Machine-learning estimates for materials that may not exist

At the ML-RPBE level, the (100) surface of Mo3Rh2 (P4/mmm) shows an adsorption energy of N2 by RPBE of -1.51 eV.
At the ML-r2SCAN+rVV10 level, Ca (100) [Fm3̄m] on top of LaSe (100) [Fm3̄m] (remark: this method failed a lab check) shows a work of separation of 0.78 J/m².
At the ML-r2SCAN+rVV10 level, the Cu₃S₂O₆Cl₂ homobilayer (remark: this method failed a lab check) shows a work of separation of 0.252 J/m².
At the ML-r2SCAN+rVV10 with HSE06 band edges level, InSe (0001) [R3m] on top of TiO₂ (101) [P4₂/mnm] shows a valence offset (film less substrate) of 1.78 eV.
According to ML-r2SCAN+rVV10, the (100) face of MgBeAlAgS₄ (P1̄) has a surface energy of 0.61 J/m².
According to ML-r²SCAN, Pt₄InBi₃ (P6̄m2) has a plasma frequency of 5.61 eV.
According to ML-r²SCAN, InGa₈Cu₄Ni₂ (R3̄) has a predicted band gap of 0.00 eV.
According to ML-r²SCAN, TaNi6Ga (P4/mmm) has an energy of formation of -0.33 eV per atom.
At the ML-r2SCAN+rVV10 level, amorphous Al50Si45Ti5 oxide (remark: a learned potential made the glass) shows a formation energy of -3.07 eV/atom.
At the ML-r²SCAN level, CaNiSe₆ (P4/mmm) shows a predicted band gap of 0.00 eV.
At the ML-HSE level, Cs₂InBr₅ (P4/mmm) shows a predicted band gap of 2.92 eV.
At the ML-r2SCAN+rVV10 with HSE06 band edges level, the Ca-ended CaTiO₃ (010)–Nb (110) interface shows an electron barrier of 0.20 eV.
According to ML-HSE, Al_N in zincblende aluminum nitride (remark: further charges may be stable) has a transition level above valence band (+1/0) of 3.64 eV.
At the ML-HSE level, the (112) surface of AlSnSbO6 (P42mc) (from the bulk band edges) shows an ionization potential of 8.85 eV.
At the ML-r²SCAN level, the ZrB₂/GaN (0001) interface shows an interface energy of 0.37 J/m².
At the ML-r²SCAN level, Sb₁₂RuRh₃ (P6/mmm) shows a bulk modulus of 99 GPa.